Machine-learning estimates, not calculations

Calculations on pentaniobium trisilicide (100) covered by Ti2AlN(0001) with ML-r2SCAN+rVV10 yield a W_sep of 4.42 J/m².
Calculations on zinc tin arsenide (110) covered by V8N(100) with ML-r2SCAN+rVV10 (remark: this method failed a lab check: work of separation) yield a W_sep of 3.17 J/m².
Calculations on ε-GaSe(0001) covered by trititanium aluminide (0001) with ML-r2SCAN+rVV10 (remark: this method failed a lab check: work of separation) yield a W_sep of 1.24 J/m².
With ML-r2SCAN+rVV10, we obtain for cubic lead titanate (100) covered by NbPd3(001) (remark: this method failed a lab check: work of separation) a W_sep of 2.78 J/m².
With ML-r2SCAN+rVV10, we obtain for calcium(111) covered by ruthenium diboride (110) a W_sep of 2.7 J/m².
With ML-r2SCAN+rVV10, we obtain for Cmce Ga(111) on I41/amd Sn(101) a W_sep of 1.24 J/m².
With ML-r2SCAN+rVV10, we obtain for P42/mnm ZnF2(100) on F-43m BP(110) a W_sep of 2.64 J/m².
With ML-r2SCAN+rVV10, we obtain for YPd3(110) covered by LuMg(110) a W_sep of 4.03 J/m².
Calculations on tantalum hemicarbide (01-11) covered by niobium phosphide (001) with ML-r2SCAN+rVV10 yield a W_sep of 4.14 J/m².
Calculations on Ag2BaS2(0001) covered by Ta3B2(100) with ML-r2SCAN+rVV10 (remark: this method failed a lab check: work of separation) yield a W_sep of 2.47 J/m².
With ML-r2SCAN+rVV10, we obtain for CaAgAs(10-10) covered by YCu5(0001) (remark: this method failed a lab check: work of separation) a W_sep of 2.39 J/m².
With ML-r2SCAN+rVV10, we obtain for barium trisulfide (001) covered by TaNi2(001) (remark: this method failed a lab check: work of separation) a W_sep of 3.06 J/m².
Calculations on barium zirconate (100) covered by LaPd3(100) with ML-r2SCAN+rVV10 (remark: this method failed a lab check: work of separation) yield a W_sep of 2.35 J/m².
Calculations on Pnma NdScO3(100) on F-43m BP(110) with ML-r2SCAN+rVV10 yield a W_sep of 1.65 J/m².
With ML-r2SCAN+rVV10, we obtain for barium zinc oxysulfide (010) covered by lead chloride (001) a W_sep of 0.49 J/m².
Calculations on Pd2B(110) covered by cobalt aluminide (110) with ML-r2SCAN+rVV10 yield a W_sep of 3.04 J/m².
Calculations on the zinc blende-type silicon carbide (110)/palladium(001) interface with ML-r2SCAN+rVV10 (remark: this method failed its lab check) yield a W_sep of 3.63 J/m².
With ML-r2SCAN+rVV10, we obtain for SnF3(100) covered by cubic cadmium selenide (100) a W_sep of 0.53 J/m².
Calculations on tantalum disilicide (10-10) covered by Pd20Te7(01-12) with ML-r2SCAN+rVV10 yield a W_sep of 3.33 J/m².
With ML-r2SCAN+rVV10, we obtain for titanium trialuminide (112) covered by bismuth(01-12) a W_sep of 1.52 J/m².
Calculations on Sr3SnO(100) covered by TmIn3(100) with ML-r2SCAN+rVV10 yield a W_sep of 1.45 J/m².
Calculations on Ga2AsP(100) [zincblende (110)] covered by beryllium sulfide (110) with ML-r2SCAN+rVV10 yield a W_sep of 0.22 J/m².
With ML-r2SCAN+rVV10, we obtain for scandium monoselenide (100) covered by CoPt(100) a W_sep of 2.56 J/m².
With ML-r2SCAN+rVV10, we obtain for ruthenium(10-11) covered by YZn(100) a W_sep of 4.02 J/m².
With ML-r2SCAN+rVV10, we obtain for cubic carbon(111) covered by CdZnTe2(100) [zincblende (110)] a W_sep of 1.76 J/m².
Calculations on Pnma YFeO3(110) on R-3c RhF3(01-12) with ML-r2SCAN+rVV10 yield a W_sep of 2.06 J/m².
With ML-r2SCAN+rVV10, we obtain for SrSn(010) covered by PdGa(110) a W_sep of 1.7 J/m².
With ML-r2SCAN+rVV10, we obtain for Cmcm La3TaO7(001) on I-42d CuInS2(110) a W_sep of 1.13 J/m².
With ML-r2SCAN+rVV10, we obtain for calcium selenide (100) covered by zinc telluride (110) a W_sep of 0.39 J/m².
With ML-r2SCAN+rVV10, we obtain for BiAlO3(11-20) covered by Ni3Sn4(20-1) (remark: this method failed a lab check: work of separation) a W_sep of 1.19 J/m².
Calculations on ScNiBi(110) covered by gallium antimonide (110) with ML-r2SCAN+rVV10 yield a W_sep of 1.95 J/m².
Calculations on Fm-3m ScAs(100) on Pm-3m Ni3Ge(110) with ML-r2SCAN+rVV10 yield a W_sep of 2.76 J/m².